Rough figures, taken from calculations and perturbed at random

Formula; Case; Theory; Fermi-level-dependent binding energy at the conduction band's bottom [eV]
monoclinic Ga2O3; Mg on the Ga site beside Ca at a Ga site; approximate HSE06; -0.65